Approximate values: calculated results with some random noise added.

When a Hᵢ-Ti_Hf pair in ferroelectric orthorhombic HfO₂ is treated with approximate DFT-HSE06, the E_bind (neutral pair from neutral constituents, > 0 is attractive) is about 2.02 eV.
Approximate DFT-HSE06 E_bind (neutral pair from neutral constituents, > 0 is attractive) for a vacancy of O next to a vacancy of Zn in wurtzite ZnO (P63mc): about 3.6 eV.
The predicted hole injection barrier for Fm-3m Cu(100) on Pm-3m RbGeI3(100) (remark: this method failed a lab check: a barrier's change between two metals on one substrate), using approximate r2SCAN+rVV10 with HSE06 band edges, is 0.48 eV.
The approximate DFT-r2SCAN value of the segregation energy relative to bulk silicon for the Si-on-Si₀.₇₅Ge₀.₂₅(001) heterojunction with As incorporated on an interfacial Ge or Si lattice site (1.66·10¹⁴ at./cm²) (remark: the alloy is an ordered stand-in) is about 0.0 eV.
In approximate DFT-r2SCAN, the valence-band offset (Ge minus Si) associated with the junction formed by a layer of Ge on (110)-oriented Si is 0.80 eV.
Checked the approximate DFT-r2SCAN grain boundary segregation energy per defect for the O-decorated Σ3(111) boundary in Mo (interstitial position 2, 2× supercell) and got -2.5 eV.
Using approximate DFT-r2SCAN, we find that the lowest calculated energy vs. the NN pair (charge +1, separation 4.57 Å) for a S_O-Ga_Zn pair in ZnO is -0.11 eV.
Within approximate DFT-HSE06, the (0/2+) charge transition level below the CBM for an Oᵢ-Si_Hf pair in ordered Hf₀.₅Zr₀.₅O₂ (Pc, long-range-ordered alloy) comes to 4.28 eV.
The approximate DFT-r2SCAN value of the metastable (3-/2-) charge transition level above the VBM for interstitial N in wurtzite AlN (P63mc) is 3.57 eV.
Going by approximate DFT-r2SCAN, the lowest calculated energy vs. the NN pair (charge +1, separation 3.73 Å) for a Si_Ga-As_N pair in GaN should be 0.17 eV.
Approximate DFT-HSE06 predicts the (0/3+) charge transition level above the VBM for a V_Si-B_C pair in 4H-SiC (P6₃mc) (remark: B_C–v_Si(0) can rearrange into a lower defect; B_C–v_Si can rearrange into a lower defect) to be 0.19 eV.
Density functional theory with approximate DFT-r2SCAN puts the single-vacancy formation energy for V_W-mediated Zr_W diffusion in W at 3.53 eV.
This section concerns a V_S-V_S pair in 2H-WS₂ (P6₃/mmc), whose E_bind (neutral pair from neutral constituents, > 0 is attractive) in approximate DFT-HSE06 is 0.2 eV.
Evaluating the hole injection barrier for a Fm3̄m Pd(111) contact on R3̄c IrF₃(011̄2) (remark: this method failed a lab check: a barrier's change between two metals on one substrate) with approximate r2SCAN+rVV10 with HSE06 band edges gives 0.09 eV.
According to approximate DFT-r2SCAN, the segregation energy relative to bulk germanium for S in place of Ge at the interface of GaAs on Ge(110) (1.46×10¹⁴ per cm²) (remark: another sort of site lies lower) equals -0.5 eV.
Next is a P_Te-As_Te pair in CdTe (remark: a lower state of As_Te–P_Te(+1) may be missing), where approximate DFT-r2SCAN puts the metastable (0/+) charge transition level above the VBM at 0.23 eV.
Within approximate r2SCAN with HSE06 band edges, the hole injection barrier for the MoB–CdSe(101̄0) interface (remark: this method failed its lab check) comes to 1.5 eV.
